According to ML-r2SCAN with HSE06's shift, amorphous 62SiO2–38ZnO (mol%) (remark: a learned potential made the glass; this method failed a lab check) has a predicted Tauc gap of 4.47 eV. At the ML-r2SCAN meta-GGA level, orthorhombic PbMo6Cr6Ti3 in Immm, #71 shows a plasma frequency of 2.73 eV. At the ML-r2SCAN+rVV10 level, a-Hf0.84Si0.1Al0.06O0.788N0.788 (remark: a learned potential made the glass) shows a Young's modulus of elasticity of 165 GPa. At the ML-r2SCAN with HSE06's shift level, amorphous 37SiO2–33TeO2–30PbO (mol%) (remark: a learned potential made the glass; this method failed a lab check) shows a predicted Tauc gap of 3.89 eV.